{"formula": "CoRb3H5", "sg": "No. 2", "xc": "ML-r2SCAN and HSE06", "static dielectric constant": 7.4}
{"formula": "InCrTeO6", "sg": "No. 7", "xc": "ML-r2SCAN+U and HSE06", "static dielectric constant": 11.4}
{"formula": "Nd2MgZrO6", "sg": "P21/c", "xc": "ML-HSE06", "static dielectric constant": 22.4}
{"formula": "GaBiO3", "sg": "No. 161", "xc": "ML-r²SCAN", "static dielectric constant": 41.2}